Estimates from a network trained on simulations (not calculations)

With ML-r²SCAN, we obtain for tetragonal Y3OsZn2 [P4/mmm] a plasmonic figure of merit −ε′/ε″ at 633 nm of 0.01. Calculations on Ca9Cd2Cu8Ge6Au12 [Cmce] with ML-r²SCAN yield a plasmonic figure of merit −ε′/ε″ at 633 nm of 0.40. With ML-r²SCAN, we obtain for tetragonal Sc5Li2Ni2Cu [P4/mbm] a plasmonic figure of merit −ε′/ε″ at 633 nm of 0.29. With ML-r²SCAN, we obtain for rhombohedral Sr2La2Zn3 [R-3m] a plasmonic figure of merit −ε′/ε″ at 633 nm of 0.33. With ML-r²SCAN, we obtain for cubic ScPd2Ge [Fm-3m] a plasmonic figure of merit −ε′/ε″ at 633 nm of 0.20. Calculations on monoclinic Sr2AgAu2 [C2/m] with ML-r²SCAN yield a plasmonic figure of merit −ε′/ε″ at 633 nm of 0.45. With ML-r²SCAN, we obtain for tetragonal CoTi6 [I4/mmm] a plasmonic figure of merit −ε′/ε″ at 633 nm of 0.07. Calculations on tetragonal ScSe2 [I4/mmm] with ML-r²SCAN yield a plasmonic figure of merit −ε′/ε″ at 633 nm of 0.13.